crystal  symmetry  case  functional  remark  result
MnSnI4  P2/c  -  ML-r2SCAN+U+rVV10  -  predicted bandgap energy 2.5 eV
(SbH₄)₂SiP₄O₁₃  P1̄  -  ML-r2SCAN+rVV10  -  formation energy from the elements -1.6 eV per atom
NbO(AsO4)  P4/n  F on O's site  ML-r2SCAN with HSE06 band edges  further charges may be stable  ε(1+/0) − Ev 3.9 eV
Hf₃O₃N₂  Cm  point defect Hᵢ, in the growth that favours it most  ML-r2SCAN with HSE06 band edges  further charges may be stable  formation energy with the Fermi level at midgap 1.0 eV
Mg₉In₂GePd₁₁Au₃  P4/mmm  -  ML-DFT (r2SCAN)  -  predicted bandgap energy 0.0 eV
K2Ni3S4  P63/mmc  -  ML-r2SCAN+rVV10  without LO-TO splitting  ω_max(Γ) 380 cm-1
AgRh₂(PO₄)₂  Fddd  -  ML-DFT (r2SCAN)  without LO-TO splitting  ω_max(Γ) 1077 cm-1
Li3Zr(PO4)(P2O7)  P-1  (001) surface, from the bulk band edges  ML-DFT (r2SCAN)  -  ionisation energy 8.1 eV
a-Y₀.₈₄Ba₀.₁₆O₀.₈₄₈N₀.₃₈₁  -  -  ML-r2SCAN+rVV10  a learned potential made the glass  formation energy E_f -2.9 eV per atom
Zn₂OS  I4̄2d  point defect F_S  ML-r2SCAN with HSE06 band edges  further charges may be stable  ε(1+/0) − Ev 2.5 eV
Al₄CrAg₂Mo  F4̄3m  -  ML-DFT (r2SCAN)  -  predicted bandgap energy 0.0 eV
IrSn₂ on β-Ga₂O₃(2̄01)  -  -  ML-r2SCAN with HSE06 band edges  this method failed a lab check  Schottky barrier to the conduction band 0.7 eV
Si2AsNCl2  P3  -  ML-DFT (r2SCAN)  -  G 10 GPa
Pd₅IrTe₁₂  C2/m  -  ML-r2SCAN+rVV10  -  intraband plasma frequency 3.2 eV
Sc4Hf3O12  P1  -  ML-DFT (r2SCAN)  -  effective mass of electrons 5 m0
ZrRh₃ on Si(001)  -  -  ML-r2SCAN with HSE06 band edges  this method failed a lab check  Schottky barrier to the conduction band 0.5 eV
amorphous Mg43Si42Al15 oxide  -  -  ML-DFT (r2SCAN)  a learned potential made the glass  energy of formation -3.0 eV per atom
TiNi₃Sb₄ (0001) surface  P3m1  -  ML-r2SCAN+rVV10  -  surface energy per unit area 0.9 J/m²
CaGePtSe3  Pmn21  -  ML-r2SCAN+rVV10  -  predicted bandgap energy 0.2 eV
MgNiSi2O6  C2/c  (010) surface  ML-DFT (r2SCAN)  -  ionisation energy 6.6 eV
amorphous Zr36Al33Ni22Nb9 oxide  -  -  ML-r2SCAN+rVV10  a learned potential made the glass  material density 4.7 g/cm³
La2Si2O7  P-1  (100) surface, from the bulk band edges  ML-DFT (r2SCAN)  -  ionisation energy 7.0 eV
Pd₃P₂S₈(0001) on top of TiO₂(100) (P4₂/mnm)  -  -  ML-r2SCAN+rVV10 with HSE06 band edges  -  valence band lineup (film measured from the substrate) 1.0 eV
gallium  P6/mmm  single arsenic impurity atom  ML-DFT (r2SCAN)  -  enthalpy of dissolution of the solute from its elemental form 0.4 eV
Mn(SH)Br  Pmn21  -  ML-r2SCAN+rVV10  -  formation energy from the elements -0.8 eV per atom
SrCO₃(101) on top of SrZnF₄(001)  -  -  ML-r2SCAN+rVV10 with HSE06 band edges  -  valence band lineup (film measured from the substrate) 2.6 eV
Cd₂Al₂S₅ (011̄1) surface  P3̄m1  -  ML-DFT (r2SCAN)  -  surface energy per unit area 0.3 J/m²
a-Zr-Hf-La-O (cation ratio Zr:Hf:La = 71:15:14)  -  -  ML-DFT (r2SCAN)  a learned potential made the glass  static k value 24
Ca12Al14O33  P1  -  ML-hybrid DFT (HSE06)  -  predicted bandgap energy 4.1 eV
SrAl₄O₇(110) grown on PbSe(100)  -  -  ML-r2SCAN+rVV10  this method failed a lab check  interface separation energy 1.0 J/m²
a-La-Ta-Al-Hf-O (cation ratio La:Ta:Al:Hf = 50:25:16:9)  -  -  ML-r2SCAN with HSE06's shift  a learned potential made the glass; this method failed a lab check  predicted optical gap E_opt from Tauc extrapolation 5.2 eV
Au₁₃Ca₂  P1̄  -  ML-DFT (r2SCAN)  -  formation energy from the elements -0.3 eV per atom